Surrogate-model predictions

Calculations on a film of PtSe2(0001) on HoRh(100) with estimated r2SCAN+rVV10 yield a work of separation of 2.4 J/m².
Calculations on a film of WC(10-10) on MgSiAs2(101) with estimated r2SCAN+rVV10 (remark: this method failed a lab check: work of separation) yield a work of separation of 1.8 J/m².
With estimated r2SCAN+rVV10, we obtain for a film of cubic CdS(110) on AlGaAs2(001) [zincblende (100)] a work of separation of 0.7 J/m².
Calculations on a film of NiSi(011) on Cu3Ge(100) with estimated r2SCAN+rVV10 yield a work of separation of 2.4 J/m².